ML-r2SCAN+rVV10 gives the (011) face of Si$_{4}$P$_{2}$F$_{12}$ (#14) an ionization energy of 7.11 eV.

ML-hybrid DFT (HSE06) predicts that a Se self-interstitial (Se$_\text{i}$) in CaYCuSe$_{2}$S (#63) (remark: further charges may be stable) has a trap level E$_{t}$ − E$_{v}$ (+1/0) of 0.22 eV.